Estimates, from a fitted model

For each compound: ML-estimated direct gap [electron-volts]; ML-estimated ΔH_f [eV per atom]; ML-estimated thermal conductivity [W/(m K)]; ML-estimated melting point [K]
Sc0.7Fe1.3O3 | 2.43, -2.49, 7.8, 1893
Ga6Ni3Sn2Te12S4 | 0.91, -0.44, 0.99, 1013
BaTeSe3 | 1.57, -1.01, 0.59, 976
Bi4Ru2Se11 | 0.47, -0.33, 1.23, 998
Ag3P0.97Ge0.03Se4 | 1.57, -0.17, 0.326, 904
Mg2Os2O7 | 0.34, -1.82, 7.3, 1688
Ag3SbSe4 | 0.84, -0.15, 0.435, 849
Mo0.9W0.1Se2 (P6_3/mmc, #194) | 1.45, -0.78, 26.2, 1509